Machine-learning estimates, not calculations

{"formula": "Cr(111) [Im-3m] on an InBi(001) [P4/nmm] substrate", "xc": "ML-predicted r²SCAN+rVV10", "work of separation [J/m²]": 2.07}